Rough figures, taken from calculations and perturbed at random.

The work of separation that approximate r2SCAN+rVV10 assigns to P4₂/mnm GeO₂(100)/P2/c LuTaO₄(010) is about 0.46 J/m².
Approximate r2SCAN+rVV10 | F-43m InP(110)/P6₃mc InN(11-20) | work of separation | 1.81 J/m²
For a system consisting of I-42d CuGaSe₂(101)/F-43m InAs(110), the approximate r2SCAN+rVV10 work of separation is about 0.59 J/m².
Density functional theory with approximate r2SCAN+rVV10 puts the work of separation for Cmc2₁ MoP₂(021)/Fm-3m Ag(111) at about 1.49 J/m².
